| crystal | space group | method | N(EF) [per eV per atom] |
|---|---|---|---|
| cubic VNi5 | F-43m, #216 | ML-DFT (r2SCAN) | 0.77 |
| tetragonal La2Pd4CuZn3 | P-4m2, #115 | ML-DFT (r2SCAN) | 0.455 |
| orthorhombic La5IrAl2 | Pbam, #55 | ML-DFT (r2SCAN) | 0.98 |
| tetragonal RhPt2Au | P4/mmm, #123 | ML-DFT (r2SCAN) | 0.80 |
| Hf3VCr5Rh18 | Immm | ML-DFT (r2SCAN) | 0.80 |
| tetragonal NbCrPd2 | P4/mmm, #123 | ML-DFT (r2SCAN) | 0.690 |
| monoclinic Hf2AuZn | P21/m, #11 | ML-DFT (r2SCAN) | 0.75 |
| monoclinic Zr2As | C2/m, #12 | ML-DFT (r2SCAN) | 0.528 |
| monoclinic Sr4CrGa | C2/c, #15 | ML-DFT (r2SCAN) | 0.537 |
| tetragonal Cu2GeSbTe6 | P42/n, #86 | ML-r²SCAN+rVV10 | 0.460 |
| cubic ZrWCrMn | F-43m, #216 | ML-DFT (r2SCAN) | 0.569 |
| hexagonal TiRuS3 | P6322, #182 | ML-r²SCAN+rVV10 | 0.207 |
| trigonal ErMo3Li8 | P3m1, #156 | ML-DFT (r2SCAN) | 0.451 |
| orthorhombic NiGa2Sb3 | Imm2, #44 | ML-r²SCAN+rVV10 | 0.298 |
| monoclinic Sr2Rh4ZnPd3 | C2/c, #15 | ML-DFT (r2SCAN) | 0.76 |
| cubic Mg2AuAg | Fm-3m, #225 | ML-DFT (r2SCAN) | 0.258 |
| orthorhombic CaRh5P2 | Immm, #71 | ML-DFT (r2SCAN) | 0.499 |
| orthorhombic ordered Ba0.25Sr0.25Ca0.5 | Cmcm, #63 | ML-DFT (r2SCAN) | 0.94 |
| cubic H2Bi | Fd-3m, #227 | ML-DFT (r2SCAN) | 0.178 |
| rhombohedral MgAs2Zn2Ga2 | R-3m, #166 | ML-DFT (r2SCAN) | 0.095 |
| La2Rh4InSi3 | P-4m2 | ML-DFT (r2SCAN) | 0.636 |
| orthorhombic La2SbO5 | Immm, #71 | ML-r²SCAN+U | 0.084 |
| tetragonal GdCo2B2C | I4/mmm, #139 | ML-DFT (r2SCAN) | 0.407 |
| orthorhombic MnNiZn2 | Pmmn, #59 | ML-DFT (r2SCAN) | 0.356 |